Machine-learning estimates, not calculations

Task: estimate the estimated HSE06 result for the manganese–nickel complex (Mn$_{Ti}$–Ni$_{i}$) in anatase titanium dioxide.
Answer: E$_{b}$ (energy cost of separating the pair) for Mn$_{Ti}^{-1}$ + Ni$_{i}^{+2}$ -> (Mn$_{Ti}$–Ni$_{i}$)$^{+1}$ 0.49 eV

Q: What does ML-estimated HSE06 give for the copper–tin complex (Cu$_{Si}$–Sn$_{Si}$) in α-quartz silica?
A: The E$_{b}$ (energy cost of separating the pair) for Fermi energy at the valence band edge is 0.36 eV.

Task: estimate the ML-HSE06 result for a molybdenum-for-gallium substitution next to an interstitial vanadium atom in monoclinic gallium(III) oxide.
Answer: E$_{b}$ (energy cost of separating the pair) for Mo$_{Ga}^{+1}$ + vanadium$_{i}^{+2}$ -> (Mo$_{Ga}$–vanadium$_{i}$)$^{+3}$ -0.69 eV

Q: What does surrogate HSE06 give for Ag on Hf's site next to interstitial Li in monoclinic HfO2 (space group P21/c)?
A: The E$_{b}$ (energy cost of separating the pair) for neutral defects is 5.46 eV.

Q: What does ML-predicted HSE06 give for the chlorine–tungsten complex (Cl$_{S}$–W$_{Mo}$) in 2H-molybdenum disulphide (space group P6$_{3}$/mmc, hexagonal)?
A: The E$_{b}$ (energy cost of separating the pair) for Cl$_{S}^{+1}$ + W$_{Mo}^{0}$ -> (Cl$_{S}$–W$_{Mo}$)$^{+1}$ is -0.01 eV.

Task: estimate the ML-HSE06 result for the germanium–tin complex (Ge$_{Zn}$–Sn$_{Ga}$) in IGZO (InGaZnO$_{4}$) (space group P2/m, monoclinic) (alloy with ordered site occupancy).
Answer: E$_{b}$ (energy cost of separating the pair) for Ge$_{Zn}^{+2}$ + Sn$_{Ga}^{+1}$ -> (Ge$_{Zn}$–Sn$_{Ga}$)$^{+3}$ -0.7 eV

Task: estimate the estimated HSE06 result for the titanium–copper complex (Ti$_{C}$–Cu$_{i}$) in zinc-blende silicon carbide.
Answer: E$_{b}$ (energy cost of separating the pair) for neutral defects 0.63 eV

Q: What does surrogate HSE06 give for the zirconium–iron complex (Zr$_{Al}$–Fe$_{i}$) in corundum (aluminum oxide)?
A: The E$_{b}$ (energy cost of separating the pair) for Zr$_{Al}^{-1}$ + Fe$_{i}^{0}$ -> (Zr$_{Al}$–Fe$_{i}$)$^{-1}$ is 1.25 eV.